Machine-learning estimates, not calculations

HfSiO4 (space group I41/amd), C migration by the interstitial mechanism, zircon-type, charge +2 by ML-predicted DFT (r2SCAN) -> migration barrier 1.76 eV
sphalerite ZnSe, Y atom occupying a Zn lattice site adjacent to a Co interstitial (Y_Zn–Coᵢ) by ML-hybrid DFT (HSE06) -> binding energy Eb ((Y_Zn–Coᵢ) (q = 0) from Y_Zn (q = +1) + Coᵢ (q = 0) + e⁻, energy released on pairing) 0.25 eV
hexagonal La₂O₃, Co interstitial adjacent to an O self-interstitial (Coᵢ–Oᵢ) by ML-hybrid DFT (HSE06) (remark: shallow levels aren't counted) -> transition level ε(+2/+1) measured from the VBM 1.85 eV
low quartz (SiO₂), Ag atom occupying a Si lattice site adjacent to a K interstitial (Ag_Si–Kᵢ) by ML-estimated hybrid DFT (HSE06) -> binding energy Eb ((Ag_Si–Kᵢ) (q = -2) from Ag_Si (q = -3) + Kᵢ (q = +1), energy released on pairing) 3.17 eV
ceria (CeO₂), Li atom occupying a Ce lattice site adjacent to a Re atom occupying a Ce lattice site (Li_Ce–Re_Ce) by ML-hybrid DFT (HSE06) -> binding energy Eb (EF at midgap, energy released on pairing) 1.62 eV
zinc-blende SiGe (space group F-43m), Se on Ge's site next to interstitial F, an ordered alloy by estimated hybrid DFT (HSE06) (remark: shallow levels aren't counted) -> transition level ε(+1/−1) measured from the VBM 1.07 eV
4H-SiC, migration of the As interstitial, triply positive by ML-DFT (r2SCAN) -> migration barrier 2.77 eV
wurtzite BeO, N atom occupying an O lattice site adjacent to a Cl interstitial (N_O–Clᵢ) by surrogate hybrid DFT (HSE06) (remark: shallow levels aren't counted) -> transition level ε(+1/0) measured down from the CBM 7.69 eV
wurtzite ZnO, migration of the Mo interstitial, singly positive by ML-predicted hybrid DFT (HSE06) -> migration barrier 0.93 eV
diamond-cubic Ge (space group Fd-3m), P on Ge's site next to interstitial Co by ML-predicted hybrid DFT (HSE06) -> binding energy Eb (EF at the VBM, energy released on pairing) -0.37 eV
zinc blende CdTe (space group F4̄3m, No. 216), Fe atom occupying a Cd lattice site adjacent to a Se atom occupying a Te lattice site (Fe_Cd–Se_Te) by ML-predicted hybrid DFT (HSE06) -> binding energy Eb ((Fe_Cd–Se_Te) (q = 0) from Fe_Cd (q = 0) + Se_Te (q = 0), energy released on pairing) 0.14 eV
zinc blende GaP, O atom occupying a P lattice site adjacent to a Be interstitial (O_P–Beᵢ) by surrogate hybrid DFT (HSE06) -> binding energy Eb ((O_P–Beᵢ) (q = -1) from O_P (q = -1) + Beᵢ (q = 0), energy released on pairing) 1.05 eV
bixbyite Sc₂O₃, diffusion of the Ta_Sc-V_Sc complex, singly negative by estimated hybrid DFT (HSE06) -> migration barrier 3.38 eV
rutile TiO₂, Nb atom occupying a Ti lattice site adjacent to a Sn atom occupying a Ti lattice site (Nb_Ti–Sn_Ti) by estimated hybrid DFT (HSE06) -> binding energy Eb ((Nb_Ti–Sn_Ti) (q = 0) from Nb_Ti (q = 0) + Sn_Ti (q = 0), energy released on pairing) -0.07 eV
zinc blende InP (space group F4̄3m, No. 216), Li atom occupying an In lattice site adjacent to a Zn atom occupying an In lattice site (Li_In–Zn_In) by surrogate hybrid DFT (HSE06) -> binding energy Eb (EF at the CBM, energy released on pairing) -0.59 eV
cuprite Cu₂O, migration of the Ta interstitial, net charge +5 by estimated DFT (r2SCAN) -> migration barrier 1.36 eV